Estimated by a model fitted to DFT

ML-predicted r²SCAN+rVV10 predicts that Pt3Te4(0001) on top of hexagonal NbN(10-12) has a work of separation of 2.1 J/m². ML-predicted r²SCAN+rVV10 gives CuZn(110)/CaTiO3(100) (orthorhombic perovskite type) (remark: this method failed a lab check: a work of adhesion's change between two substrates) a work of separation of 0.9 J/m². ML-predicted r²SCAN+rVV10 gives HfPdSn(100) on top of La2SiO5(010) a work of separation of 1.2 J/m². ML-predicted r²SCAN+rVV10 predicts that ThOTe(001) on top of MgF2(100) has a work of separation of 0.2 J/m². ML-predicted r²SCAN+rVV10 gives R-3c InF3(11-20) on P-3m1 MgBe2N2(0001) a work of separation of 0.9 J/m². ML-predicted r²SCAN+rVV10 predicts that Cu(100) on top of Zn2V2O7(111) (remark: this method failed a lab check: work of separation) has a work of separation of 1.1 J/m². ML-predicted r²SCAN+rVV10 predicts that Fm-3m HgPo(100) on Fm-3m CsF(100) (remark: this method failed a lab check: work of separation) has a work of separation of 0.3 J/m². ML-predicted r²SCAN+rVV10 gives P42/mnm RuO2(100) on R-3m Ca2AsI(0001) (remark: this method failed a lab check: work of separation) a work of separation of 0.6 J/m². ML-predicted r²SCAN+rVV10 gives HfSi2(021) on top of SrNbO3(100) a work of separation of 2.1 J/m². ML-predicted r²SCAN+rVV10 predicts that Mo(111) on top of Sr2NI(0001) (remark: this method failed a lab check: work of separation) has a work of separation of 0.8 J/m². ML-predicted r²SCAN+rVV10 predicts that Ga(010)/KBr(001) (rock salt type) (remark: this method failed a lab check: a work of adhesion's change between two substrates) has a work of separation of 0.3 J/m². ML-predicted r²SCAN+rVV10 predicts that LaS(100) on top of TiIr3(100) has a work of separation of 2.8 J/m². ML-predicted r²SCAN+rVV10 predicts that P4/mmm TaRu(110) on Immm Nb3B4(001) has a work of separation of 5.1 J/m². ML-predicted r²SCAN+rVV10 predicts that Pm-3m TiRe(111) on P4/mmm CoPt(001) has a work of separation of 4.9 J/m². ML-predicted r²SCAN+rVV10 gives Pnnm CrB4(001) on Pm-3m CsAu(110) (remark: this method failed a lab check: work of separation) a work of separation of 1.2 J/m². ML-predicted r²SCAN+rVV10 predicts that TaSb2(001) on top of V(100) has a work of separation of 3.6 J/m².